* orthorhombic GaSb₃O₆ (space group #36), at 300 kelvin: ML-r²SCAN lattice thermal conductivity κl in the absence of isotopic disorder 1.58 W/(m K)
* orthorhombic Pb₂SeS (space group #20): ML-r2SCAN+rVV10 average electron effective mass 0.258 m0
* amorphous Zr₀.₆₁Hf₀.₂₁Y₀.₁₈Ox: ML-r2SCAN+rVV10 (remark: a learned potential made the glass) Young's modulus of elasticity 138 GPa
* Ca₃BiN (110) covered by NaCl (100): ML-r2SCAN+rVV10 (remark: this method failed a lab check) work of separation W_sep 0.38 J m-2
* Fm-3m LiCl(100) on I-42d CuGaSe2(101): ML-r2SCAN+rVV10 with HSE06 band edges hole barrier from LiCl into CuGaSe₂ -2.89 eV
* monoclinic SrCdO₂H₂Cl₂ (space group #4): ML-r²SCAN enthalpy of formation -1.82 eV per atom
* crystalline Nb3MoC4 on amorphous Al2O3: ML-r²SCAN (remark: a learned potential made the glass) unrelaxed Wad 1.07 J m-2
* amorphous Ge–Se–S (29 at.% Ge, 60 at.% Se and 11 at.% S): ML-r2SCAN+rVV10 (remark: a learned potential made the glass) volumetric mass density 3.88 g/cm³
* tetragonal Au₆SrGe₂ (space group #129): ML-r²SCAN predicted Eg 0.00 eV
* trigonal Zn₂CuSc₃ (space group #164): ML-r²SCAN ωp 4.07 eV
* rhombohedral Rb₂HfB₂O₆ (space group #166): ML-r2SCAN+rVV10 enthalpy of formation -2.88 eV per atom
* hexagonal PdS (space group #194): ML-r²SCAN orientation-averaged linear expansion coefficient α(300 K) 11.6 10⁻⁶/K